Ca2Sc2Se2S (space group I4/mmm) by ML-r2SCAN+rVV10 => reflectance (550 nm) 26.5 %
Zr3InB4 (space group Pmmm) by ML-r2SCAN meta-GGA => reflectance (550 nm) 49.2 %
ZrCaAl (space group Imm2) by ML-r2SCAN meta-GGA => reflectance (550 nm) 52.2 %
CaMg4P2 (space group Cmmm) by ML-r2SCAN meta-GGA => reflectance (550 nm) 39.3 %
AuPt2Rh (space group P4/mmm) by ML-r2SCAN meta-GGA => reflectance (550 nm) 70.2 %
CoNi7 (space group Fm-3m) by ML-r2SCAN meta-GGA => reflectance (550 nm) 68.4 %
WCu6F2 (space group C2/m) by ML-r2SCAN meta-GGA => reflectance (550 nm) 51.4 %
CaZnAu4In2 (space group R-3m) by ML-r2SCAN meta-GGA => reflectance (550 nm) 72.5 %
Ti10Mn12Nb3Mo2 (space group P-3m1) by ML-r2SCAN meta-GGA => reflectance (550 nm) 57.8 %
As6NiSc2 (space group Cmmm) by ML-r2SCAN meta-GGA => reflectance (550 nm) 56.5 %
AsAu3Ca8Mg3P (space group I4mm) by ML-r2SCAN meta-GGA => reflectance (550 nm) 43.9 %
Ni3PdSi4Sr2 (space group P-4m2) by ML-r2SCAN meta-GGA => reflectance (550 nm) 54.6 %